These calculated values have been blurred a little, so none is exact

At the approximate HSE06 level, S on Ge's site next to a vacancy of Ge in germanium shows a E_B (neutral) of 2.72 eV.
At the approximate HSE06 level, a single N atom replacing Si with the S_Si substitutional defect as its nearest neighbour in diamond cubic Si shows a neutral-state association energy of 2.27 eV.